Estimated by a model fitted to DFT

tungstenite (WS2) (space group P63/mmc), Sc on W's site next to Zn on W's site by surrogate HSE06 (remark: shallow levels aren't counted) -> energy of the -1/-2 transition below the conduction band bottom 0.83 eV
zinc-blende GaSb, Si on the Ga sublattice directly beside substitutional F on the Sb site by surrogate HSE06 (remark: shallow levels aren't counted) -> transition level below conduction band (+3/+1) 0.76 eV
zircon-type HfSiO4, complex of C at an O site and a P atom occupying a Si site by ML-estimated HSE06 (remark: shallow levels aren't counted) -> energy of the 0/-1 transition below the conduction band bottom 3.83 eV
HfO2 (space group Pca21), copper interstitial beside silicon at a hafnium site by ML-HSE06 (remark: shallow levels aren't counted) -> transition level below conduction band (+2/+1) 3.63 eV
wurtzite ZnO, Cu on Zn's site next to Sc on Zn's site by estimated HSE06 (remark: shallow levels aren't counted) -> ε(+1/0) measured down from the conduction band edge 0.3 eV
BN (space group F-43m), Sr on B's site next to interstitial H by surrogate HSE06 (remark: shallow levels aren't counted) -> +2/+1 level below the conduction band minimum 5.65 eV
monoclinic ZrO2, interstitial Cu beside substitutional Ge on the Zr sublattice by estimated HSE06 (remark: shallow levels aren't counted) -> +3/+2 transition level relative to the CBM (downward) 4.75 eV
rock-salt MgO, complex of Cl replacing an O atom and Ge on the Mg site by surrogate HSE06 (remark: shallow levels aren't counted) -> transition level below conduction band (0/-1) 1.06 eV
zinc-blende GaAs, interstitial Li next to interstitial Na by ML-HSE06 (remark: shallow levels aren't counted) -> CBM-referenced depth of ε(+2/0) 0.11 eV
wurtzite AlN, Ta on Al's site next to interstitial Mn by estimated HSE06 (remark: shallow levels aren't counted) -> -1/-2 thermodynamic level below the CBM 0.17 eV
α-Al2O3, complex of substitutional lithium on the aluminum sublattice and lithium at an aluminum site by ML-estimated HSE06 (remark: shallow levels aren't counted) -> distance of the -3/-4 level below the conduction band 5.04 eV
diamond, nearest-neighbour configuration of a single Al atom replacing C and a single Nb atom replacing C by estimated HSE06 (remark: shallow levels aren't counted) -> distance of the 0/-1 level below the conduction band 0.46 eV
SiGe, ordered as zinc blende (the real alloy is random), In on Ge's site next to Zn on Ge's site by surrogate HSE06 (remark: shallow levels aren't counted) -> E_C − ε(-1/-2) 0.88 eV
4H-SiC, Pt-on-Si substitution directly beside Ti substituting for C by surrogate HSE06 (remark: shallow levels aren't counted) -> CBM-referenced depth of ε(0/-1) 1.42 eV
beta-Si3N4, La substituting for Si paired with S at a site normally held by N at nearest-neighbour distance by surrogate HSE06 (remark: shallow levels aren't counted) -> energy of the 0/-2 transition below the conduction band bottom 0.78 eV
α-GaN, nearest-neighbour configuration of one Be atom in place of a host Ga atom and Re on the Ga sublattice by estimated HSE06 (remark: shallow levels aren't counted) -> ε(0/-1) measured down from the conduction band edge 0.23 eV